Surrogate-model predictions

| Crystal | Case | Functional | Migration barrier [eV] |
|---|---|---|---|
| diamond | substitutional S on the C sublattice diffusing with a C vacancy carrying total charge +2 | estimated HSE06 | 7.99 |